Surrogate-model predictions for known or invented materials (not simulated directly).

We ran ML-rev-vdW-DF2 on SnNH3BrF (space group P-1) and found that its E_form is -0.90 eV/atom.